A fitted model's guesses for possibly hypothetical materials (not simulated directly):

crystal, symmetry, functional, interband part of Im ε(ω) at a photon energy of 0.75 eV
La14YMg, P4/mmm, ML-r2SCAN, 80
Zr2Rh5GeSi2, P4/mbm, ML-r2SCAN, 33.3
Y7Cr8O24, Pm, ML-r2SCAN, 1.93
Ca2Ru5B4, Fmmm, ML-r2SCAN, 49.6
Ti2Zr3NbN6, C2/m, ML-r2SCAN, 47.8
Sr2MgVIn2Ga9, Cm, ML-r2SCAN, 53
HfPd9Sn2, P4/mmm, ML-r2SCAN, 37.6
Sc4W3Al, R-3m, ML-r2SCAN, 56
HfCr2Al5, C2/m, ML-r2SCAN, 37.0
Y8Mg2Zn9Cu3Pd3, Pmm2, ML-r2SCAN, 53
LaNi2Ge, I41/amd, ML-r2SCAN, 43.7
Ge6TiZn, C2/m, ML-r2SCAN, 28.0
MoRu2B4, Immm, ML-r2SCAN, 32.4
Nb2P, Pnma, ML-r2SCAN, 54
CuGeSbSe4, Imma, ML-r2SCAN, 10.0
TiCuIrAl, I-4m2, ML-r2SCAN, 17.3
Y2AlSb, Amm2, ML-r²SCAN+rVV10, 16.7
ZrScSi10Pt6, P2/m, ML-r2SCAN, 28.2
ErCoGe, Pnma, ML-r2SCAN, 29.5
Ni3Ca12Zn, P4/mmm, ML-r2SCAN, 41.8
Al5ZnAs, P4/mmm, ML-r2SCAN, 73
La2Ir4GeP3, P-4m2, ML-r2SCAN, 26.5
Pm3Hf35Mn14Ga7Pt, Imma, ML-r2SCAN, 50.3
TiNiReZn, I-4m2, ML-r2SCAN, 47.1